Ca₃Ti₂O₇(100) on a tetragonal BaTiO₃(110) substrate was studied in ML-r2SCAN+rVV10 with HSE06 band edges, where its VBO (Ca₃Ti₂O₇ − BaTiO₃) equals 0.2 eV.

BAs(111)B on a SnS₂(0001) substrate was studied in ML-r2SCAN+rVV10 with HSE06 band edges, where its VBO (BAs − SnS₂) equals 1.6 eV.

Within ML-r2SCAN+rVV10 with HSE06 band edges, cubic CdSe(110) on an InS(010) substrate is found to have a VBO (CdSe − InS) of -0.2 eV.

Within ML-r2SCAN+rVV10 with HSE06 band edges, AuI(001) on a K₃As(0001) substrate is found to have a VBO (AuI − K₃As) of -1.1 eV.

Within ML-r2SCAN+rVV10 with HSE06 band edges, hexagonal Si₃N₄(10-10) on a GaP(110) substrate is found to have a VBO (Si₃N₄ − GaP) of -1.2 eV.

Within ML-r2SCAN+rVV10 with HSE06 band edges, Rh₂S₃(001) on a ZrSe₃(001) substrate is found to have a VBO (Rh₂S₃ − ZrSe₃) of -0.1 eV.

Within ML-r2SCAN+rVV10 with HSE06 band edges, hexagonal MoS₂(0001) on a RbCl(100) substrate is found to have a VBO (MoS₂ − RbCl) of 1.5 eV.

Within ML-r2SCAN+rVV10 with HSE06 band edges, Cu₂CdSiTe₄(110) on a RbSmO₂(0001) substrate (remark: 4f levels left out) is found to have a VBO (Cu₂CdSiTe₄ − RbSmO₂) of -0.2 eV.